Properties predicted by machine learning for materials that may not exist (not first-principles results).

At the ML-DFT-r2SCAN level, one cobalt and one manganese atom with their lattice sites swapped in tetragonal CoMnSi2 in P4/mmm (charge: 0) shows an antisite pair formation energy (nearby sites) of 0.30 eV.

According to ML-DFT-r2SCAN, Rb and Rh on each other's sites in RbRhF4 in C2/c (charge: 0) has an antisite pair formation energy (nearby sites) of 3.90 eV.